Q: What does ML-r²SCAN give for Co₂Cr₂Y₃N₇ [No. 72]?
A: The formation enthalpy is -1.00 eV atom⁻¹.